Estimated by a model fitted to DFT

Crystal, Functional, Remark, Work of separation [J/m²]
P4/nmm ZrS(001) on Pm-3m ScF3(100), ML-predicted r2SCAN+rVV10, this method failed a lab check: work of separation, 0.6
Cd(0001) on a Ti-ended Ti2AlC(0001) substrate, ML-predicted r2SCAN+rVV10, "this method has passed no lab check, and failed one on pairs that react", 3.1
hexagonal Cd(10-11)/α2-Ti3Al(10-10) stack, ML-predicted r2SCAN+rVV10, -, 2.7
C15 MgCu2(110)/L12 NbIr3(110) stack, ML-predicted r2SCAN+rVV10, -, 4.7
cubic SrO(100)/rhombohedral PrAlO3(11-20) stack, ML-predicted r2SCAN+rVV10, -, 0.9
B2 HoRh(111)/hexagonal NbAu2(10-10) stack, ML-predicted r2SCAN+rVV10, -, 4.1
tetragonal BiOI(001)/rhombohedral CaCN2(01-12) stack, ML-predicted r2SCAN+rVV10, -, 0.3
α-V3S(100)/cubic OsSi(100) stack, ML-predicted r2SCAN+rVV10, this method failed a lab check: work of separation, 4.4
P63/mcm Ta5N6(0001) on R-3 ZnGeO3(0001), ML-predicted r2SCAN+rVV10, this method failed a lab check: work of separation, 3.4
Os(0001) on HfC(001) (rock salt structure), ML-predicted r2SCAN+rVV10, "this method has passed no lab check, and failed one on pairs that react", 3.4
cubic CoSi2(111)/orthorhombic InBr(010) stack, ML-predicted r2SCAN+rVV10, this method failed a lab check: work of separation, 0.6
cubic FeS2(100)/rock-salt KF(100) stack, ML-predicted r2SCAN+rVV10, -, 0.3